Machine-learning estimates, not calculations

When a tellurium vacancy complexed with a hafnium-for-cadmium substitution in zinc-blende CdTe is calculated with ML-HSE06, the pairing energy (Hf(Cd)•• + V(Te)•• ⇌ (Hf(Cd)–V(Te))••••, positive means attraction) is -1.32 eV.